Surrogate-model predictions

CaP(10-10) with a Ca3WO6(10-1) overlayer / ML-r2SCAN+rVV10 / work of interfacial separation 2.19 J/m²
BaGeF6(11-20) with a Li(110) overlayer / ML-r2SCAN+rVV10 (remark: this method failed a lab check: work of separation) / work of interfacial separation 2.26 J/m²
hexagonal CdS(0001)A with a CoAl(111) overlayer / ML-r2SCAN+rVV10 (remark: this method failed a lab check: work of separation) / work of interfacial separation 2.11 J/m²
MgPdF6(0001) with a HfIr3(111) overlayer / ML-r2SCAN+rVV10 (remark: this method failed a lab check: work of separation) / work of interfacial separation 3.76 J/m²
ZnPtF6(01-12) with a Nb3Ge(100) overlayer / ML-r2SCAN+rVV10 (remark: this method failed a lab check: work of separation) / work of interfacial separation 4.68 J/m²
Al(111) on Mo-ended Mo3Si(001) (A15 structure) / ML-r2SCAN+rVV10 (remark: this method has passed no lab check, and failed one on pairs that react) / work of separation (WoS) 3.39 J/m²
Fm-3m PbSe(110) on Pnma GeSe(001) / ML-r2SCAN+rVV10 / work of interfacial separation 0.44 J/m²
Pt(110) with a Cu2GeTe3(010) overlayer / ML-r2SCAN+rVV10 / work of interfacial separation 2.51 J/m²
ZrS2(0001) with a SiTe2(01-11) overlayer / ML-r2SCAN+rVV10 (remark: this method failed a lab check: work of separation) / work of interfacial separation 0.2 J/m²
Co2MnGe(100) with a TiIr3(100) overlayer / ML-r2SCAN+rVV10 / work of interfacial separation 6.22 J/m²
Cu(111) deposited on MnP-structured NiSi(111) / ML-r2SCAN+rVV10 (remark: this method has passed no lab check, and failed one on pairs that react) / work of separation (WoS) 2.99 J/m²